A fitted model's guesses for known or invented materials (not first-principles results)

1. CrOsS4 (2L): ML-r²SCAN+rVV10 (remark: this method failed a lab check) energy per unit area required to separate the layers 0.377 J/m^2
2. P6/mmm ThIr5(10-10) on I4/mmm Bi2O2Se(112): ML-r²SCAN+rVV10 with HSE06 band edges (remark: this method failed a lab check) electron barrier height -0.51 eV
3. Y3Au2 on AlGaN2(0001): ML-r²SCAN interfacial energy 0.04 J/m^2
4. Sr4Zn3Al [Pmm2], (111) surface: ML-r²SCAN γ_surf 0.56 J/m^2
5. MgSiO3 [C2/c], F on O's site, in the growth that favours it most: ML-r²SCAN with HSE06 band edges (remark: further charges may be stable) midgap formation energy 0.41 eV
6. Pt3Ga2Si4 (103) [I4/mmm, tetragonal]: ML-r²SCAN γ_surf 1.10 J/m^2
7. In2Ga2Se3S3 [Cmmm, orthorhombic]: ML-HSE06, on the structure from r²SCAN+rVV10 HSE06 electronic dielectric constant 6.34
8. CoRhSeO6 [P-31c]: ML-r²SCAN+U ΔE_f -0.93 eV/atom
9. RbP4 [R-3m, rhombohedral]: ML-HSE06 with spin-orbit coupling where it matters, over all directions conduction-band effective mass 0.74 mₑ
10. GeNb(PO4)3 [R3c]: ML-r²SCAN effective hole mass 4.6 mₑ
11. Li4Ca3Si2N6 [C2/m, monoclinic]: ML-r²SCAN (remark: without LO-TO splitting) highest phonon wavenumber at q = 0 (without LO–TO splitting) 880 cm^-1
12. NbNi3/H-terminated diamond(001) stack: ML-r²SCAN interfacial energy 2.49 J/m^2
13. SrAu2InF8 [P-1, triclinic]: ML-HSE predicted E_gap 0.12 eV
14. β-gallia-type Ga2O3(100)–Os(0001) interface: ML-r²SCAN+rVV10 (remark: this method failed a lab check) reversible work per unit area to separate the interface into two free surfaces 1.09 J/m^2
15. Ba3NaLuTi2O12 (010) [Pmn21, orthorhombic]: ML-r²SCAN γ_surf 0.70 J/m^2
16. tetragonal ZnSnP2(110) covered by cubic LiCl(100): ML-r²SCAN+rVV10 with HSE06 band edges valence band lineup (LiCl measured from ZnSnP2) -2.96 eV
17. platinum dioxide [Pbca, orthorhombic], vanadium substitutional on Pt: ML-r²SCAN with HSE06 band edges (remark: further charges may be stable) acceptor ionization energy (0/-) 1.61 eV
18. rhombohedral RbLuS2(10-14)/PbFCl-type LaSF(001) stack: ML-r²SCAN+rVV10 (remark: this method failed a lab check) work per unit area to separate the interface into two free surfaces 0.85 J/m^2
19. a-As28Ge24Se48: ML-r²SCAN+rVV10 (remark: a learned potential made the glass) formation energy -0.09 eV/atom
20. Sb-doped Pd at 700 K: ML-r²SCAN ΔG_seg (bulk → GB) -0.35 eV
21. TaPt2 (10-11) [P6422, hexagonal]: ML-RPBE DFT-RPBE adsorption energy E_ads of H -0.36 eV
22. MgPd3In2 (201) [C2/m, monoclinic]: ML-r²SCAN workfunction 4.15 eV
23. Cu2HfTe2S [C2/m, monoclinic]: ML-r²SCAN effective hole mass 0.39 mₑ
24. RuSF2 [P4132, cubic]: ML-r²SCAN+rVV10 predicted E_gap 0.80 eV
25. HoCu4Zn (110) [Cmmm, orthorhombic]: ML-RPBE DFT-RPBE adsorption energy E_ads of H -0.49 eV
26. calcium pyroborate [P-1, triclinic]: ML-r²SCAN, quasi-harmonic to first order mean linear thermal expansion coefficient at 300 K from r2SCAN 9.6 ppm/°C
27. lanthanum scandate [Pnma, orthorhombic]: ML-r²SCAN electronic contribution to the dielectric constant 4.61
28. CdInAsS [Pmn21, orthorhombic]: ML-r²SCAN effective hole mass 0.46 mₑ
29. P21/m Pt6Si5(001) on I41/amd GdVO4(100): ML-r²SCAN+rVV10 (remark: this method failed a lab check) work per unit area to separate the interface into two free surfaces 1.14 J/m^2
30. Ba5In6O14 [Cmc21, orthorhombic]: ML-HSE ΔE_f -2.02 eV/atom
31. amorphous As48Ge14Si5Te33: an ML model of a learned potential density ρ 4.93 g cm⁻³
32. YGa3N4 [Cm, monoclinic]: ML-r²SCAN direction-averaged phonon thermal conductivity of the isotopically pure crystal at 300 K from the Boltzmann transport equation with r2SCAN 23.4 W/m·K